* Pt₃Sn(111)–LaPO₄(001) (monazite structure) interface: ML-r²SCAN+rVV10 with HSE06 band edges Schottky barrier to the conduction band 3.88 eV
* SrGeO3/LaGaO3 on KTa0.75Nb0.25O3(001): an ML model of a dielectric-dependent hybrid+SOC (remark: this method failed a lab check) conduction band discontinuity ΔEc (positive if higher in the second layer) 3.27 eV